## AgNbO3/PbSn0.25Ti0.75O3 on AgTa0.25Sb0.75O3(001)
an ML model of a dielectric-dependent hybrid + spin-orbit coupling results
remark: this method failed a lab check
hole barrier from the first layer into the second: -0.17 eV

## β-In<sub>0.5</sub>Al<sub>0.5</sub>GaO<sub>3</sub>/β-Ga<sub>1.5</sub>Al<sub>0.5</sub>O<sub>3</sub> interface, pseudomorphic on β-Al<sub>0.75</sub>In<sub>0.5</sub>Ga<sub>0.75</sub>O<sub>3</sub>(−201)
an ML model of a dielectric-dependent hybrid + spin-orbit coupling results
remark: this method failed a lab check
hole barrier from the first layer into the second: 0.30 eV

## LaGaO<sub>3</sub>/Ag<sub>0.5</sub>K<sub>0.5</sub>NbO<sub>3</sub> interface, pseudomorphic on PbZr<sub>0.5</sub>Sn<sub>0.5</sub>O<sub>3</sub>(001)
an ML model of a dielectric-dependent hybrid + spin-orbit coupling results
remark: this method failed a lab check
hole barrier from the first layer into the second: -0.39 eV

## β-AlGa<sub>0.5</sub>In<sub>0.5</sub>O<sub>3</sub>/β-Ga<sub>0.5</sub>Al<sub>1.5</sub>O<sub>3</sub> interface, pseudomorphic on β-Ga<sub>2</sub>O<sub>3</sub>(001)
an ML model of a dielectric-dependent hybrid + spin-orbit coupling results
remark: this method failed a lab check
hole barrier from the first layer into the second: 0.35 eV